Approximate values: calculated results with some random noise added.

With the approximate r²SCAN+rVV10 functional, the unrelaxed work of separation W_sep for monolayer MoSSe (S side down) on RuAl(110) works out to about 1.4 J/m2.
Modelling the Ni3Hf/a-HfO2 interface (remark: a learned potential made the glass) with approximate DFT-r2SCAN, one finds that the unrelaxed work of separation is 3.01 J/m2.
Modelling the crystalline MoTaN2/a-HfO2 interface, with 4.5 interfacial O atoms per nm² (remark: a learned potential made the glass) with approximate DFT-r2SCAN, one finds that the unrelaxed work of separation is 3.99 J/m2.
Result for monolayer WSi2N4 contacted by RhTe2, approximate r²SCAN+rVV10 level, unrelaxed work of separation W_sep: 0.27 J/m2.
Within approximate r²SCAN+rVV10, the unrelaxed work of separation W_sep for monolayer Bi2Te3 contacted by In (101) comes to about 0.94 J/m2.
System: the GaV/a-HfO2 interface (remark: a learned potential made the glass); functional: approximate DFT-r2SCAN; unrelaxed work of separation: about 1.14 J/m2.
What does approximate DFT-r2SCAN give for the unrelaxed work of separation of crystalline Ti3HfN4 on amorphous ZrO2 with 2 O/nm² between them (remark: a learned potential made the glass)? about 3.71 J/m2.
